A fitted model's guesses for possibly hypothetical materials (not first-principles results):

| crystal | symmetry | case | functional | result |
|---|---|---|---|---|
| triclinic Mg₃CdSi₄As₈ | P1̄ | temperature: 300 | ML-r²SCAN+rVV10 | mean κ_lat at 300 K with no phonon–isotope scattering (r2SCAN phonon BTE) 7 W/m·K |
| orthorhombic RbNa₂Ca₃Ga₃Te₉ | Cmcm | - | ML-r2SCAN meta-GGA | mean κ_lat at 300 K with no phonon–isotope scattering (r2SCAN phonon BTE) 0.6 W/m·K |
| orthorhombic GaRhSb₂O₈ | Imm2 | temperature: 300 | ML-r2SCAN meta-GGA | mean κ_lat at 300 K with no phonon–isotope scattering (r2SCAN phonon BTE) 29 W/m·K |
| hexagonal MgGaN₂ | P6₃mc | 300 K | ML-r2SCAN meta-GGA | lattice thermal conductivity without isotope scattering 56 W/m·K |
| CuAl3O2N2 | P-3m1 | at 300 K | ML-r2SCAN meta-GGA | lattice thermal conductivity without isotope scattering 57 W/m·K |
| rhombohedral BiBa₂SbO₆ | R3 | 300 K | ML-r2SCAN meta-GGA | lattice thermal conductivity without isotope scattering 1.5 W/m·K |
| K2Pt(CO3)2·4H2O | P21/c | at 300 K | ML-r²SCAN+U+rVV10 | lattice thermal conductivity without isotope scattering 1.1 W/m·K |
| tetragonal Na₃Co₆Ni₃Sb₂O₂₀ | I4₁/amd | 300 K | ML-r²SCAN+U | lattice thermal conductivity without isotope scattering 10 W/m·K |
| tetragonal Cs₄SiS₄ | P4₂/nmc | - | ML-r²SCAN+rVV10 | mean κ_lat at 300 K with no phonon–isotope scattering (r2SCAN phonon BTE) 0.6 W/m·K |
| hexagonal SrIn₂AsP | P6₃mc | temperature: 300 | ML-r²SCAN+rVV10 | mean κ_lat at 300 K with no phonon–isotope scattering (r2SCAN phonon BTE) 7 W/m·K |
| monoclinic HgZn₃Se₂S₂ | P2/c | temperature: 300 | ML-r²SCAN+rVV10 | mean κ_lat at 300 K with no phonon–isotope scattering (r2SCAN phonon BTE) 1.9 W/m·K |
| monoclinic scandium tantalate | P2/c | temperature: 300 | ML-r2SCAN meta-GGA | mean κ_lat at 300 K with no phonon–isotope scattering (r2SCAN phonon BTE) 10 W/m·K |